These calculated values have been blurred a little, so none is exact

{"formula": "rhombohedral LaAlO3", "sg": "R-3c", "case": "Ca on La's site next to a vacancy of O", "xc": "approximate hybrid DFT (HSE06)", "binding energy Eb for Fermi level at the conduction band minimum (isolated defects minus complex) [eV]": -0.18}
{"formula": "rutile GeO2", "sg": "P4_2/mnm, #136", "case": "vacancy–As defect pair (V_Ge–As_Ge)", "xc": "approximate hybrid DFT (HSE06)", "remark": "the host may rearrange around As_Ge–v_Ge(0); As_Ge–v_Ge can rearrange into a lower defect; the host may rearrange around v_Ge(-1); v_Ge can rearrange into a lower defect", "binding energy Eb for (As_Ge–V_Ge)^0 formed from As_Ge^+1 + V_Ge^-1 (isolated defects minus complex) [eV]": 0.87}
{"formula": "cubic GaP", "case": "N–Cd defect pair (N_P–Cd_Ga)", "xc": "approximate hybrid DFT (HSE06)", "binding energy Eb for (Cd_Ga–N_P)^-1 formed from Cd_Ga^-1 + N_P^0 (isolated defects minus complex) [eV]": 0.81}
{"formula": "sinoite (Si2N2O)", "case": "N–B defect pair (N_O–B_Si)", "xc": "approximate hybrid DFT (HSE06)", "transition level ε(-2/-1) measured from the VBM [eV]": 3.89}